Surrogate-model predictions

According to ML-predicted HSE06, the P_Si-F_i complex in zinc-blende SiC has a binding energy (positive if they attract) (between neutral defects) of 2.64 eV.